LaAg2Sb2 [Cmcm] by ML-r²SCAN+rVV10 → imaginary part of the dielectric constant due to interband transitions at 1 eV 19.7
Ti9Ga2Si2Sb4Pd9 [C2/m] by ML-r2SCAN → imaginary part of the dielectric constant due to interband transitions at 1 eV 30.4